Task: estimate the ML-HSE06 result for ErH14La2Ni7 [P3m1, no. 156] (remark: 4f levels left out).
Answer: predicted band gap E_g 0.00 eV

Task: estimate the ML-r²SCAN result for Pr3RuGe2 [Pnma].
Answer: K_0 64 GPa

Task: estimate the ML-r²SCAN+rVV10 result for the (012) surface of CsF·2H2O [Pmc21].
Answer: surface energy σ 0.30 J m⁻²

Q: What does ML-r²SCAN give for a (311) slab of Na2Pb4Se10Sn2W3 [Fm-3m, no. 225]?
A: The surface energy σ is 0.28 J m⁻².

Task: estimate the ML-r²SCAN and r²SCAN+rVV10 result for Ba4HgS5 [R3m, no. 160].
Answer: ε_s 13.6

Q: What does ML-r²SCAN+rVV10 with HSE06 band edges give for SnWO4(010) (Pnna) covered by BaF2(110) (Fm-3m)?
A: The valence band discontinuity ΔE_v (positive if higher in BaF2) is -3.83 eV.

Q: What does an ML model of a learned potential give for amorphous Sb52Y39Sc9 oxynitride with 5% N?
A: The density (d) is 4.88 g/cm³.

Task: estimate the ML-r²SCAN result for the NbTe2–Si(111) interface.
Answer: γ_int 0.71 J m⁻²